Values estimated by a neural network (not calculations)

According to ML-r2SCAN shifted to the HSE06 gap, RbMgH3 (Pm-3m) has a long-wavelength refractive index of 1.82.
At the ML-r2SCAN shifted to the HSE06 gap level, BaSe₆Ti₂Zn (C2/c, monoclinic) shows a long-wavelength refractive index of 2.76.
According to ML-r2SCAN+U shifted to the HSE06 gap, In₃MgO₁₃P₃ (P3m1, trigonal) has a long-wavelength refractive index of 1.68.
According to ML-r2SCAN shifted to the HSE06 gap, La2Be2GeO7 (P-421m) has a long-wavelength refractive index of 1.86.
At the ML-r2SCAN+rVV10 shifted to the HSE06 gap level, KEu2Cl5 (P21/c) shows a long-wavelength refractive index of 1.76.
According to ML-r2SCAN shifted to the HSE06 gap, O₄Pr₂Sr (Pnma, orthorhombic) has a long-wavelength refractive index of 1.97.
At the ML-r2SCAN shifted to the HSE06 gap level, Cl₅Ge₂O₆Sc₃ (C2/m, monoclinic) shows a long-wavelength refractive index of 1.79.
At the ML-r2SCAN+rVV10 shifted to the HSE06 gap level, Bi₄SnTe₇ (P3̄m1, trigonal) shows a long-wavelength refractive index of 5.30.
According to ML-r2SCAN+rVV10 shifted to the HSE06 gap, BrOW (R3̄m, rhombohedral) has a long-wavelength refractive index of 2.58.
At the ML-r2SCAN shifted to the HSE06 gap level, double perovskite Ca₂GaNbO₆ shows a long-wavelength refractive index of 2.05.
At the ML-r2SCAN shifted to the HSE06 gap level, MgS₂Zn (Pmn2₁, orthorhombic) shows a long-wavelength refractive index of 2.12.
At the ML-r2SCAN+U+rVV10 shifted to the HSE06 gap level, Cl₆Ge₂Mn (C2/c, monoclinic) shows a long-wavelength refractive index of 1.98.
At the ML-r2SCAN shifted to the HSE06 gap level, HfMgO₆Sc₂ (R3, rhombohedral) shows a long-wavelength refractive index of 1.95.
At the ML-r2SCAN+rVV10 shifted to the HSE06 gap level, SrIn2O2S2 (Cccm) shows a long-wavelength refractive index of 2.14.
According to ML-r2SCAN shifted to the HSE06 gap + spin-orbit coupling, Cl₃Dy₂H₂I (P3m1, trigonal) has a long-wavelength refractive index of 2.09.
According to ML-r2SCAN shifted to the HSE06 gap, As₂Cu₃KO₁₀ (C2/m, monoclinic) has a long-wavelength refractive index of 2.19.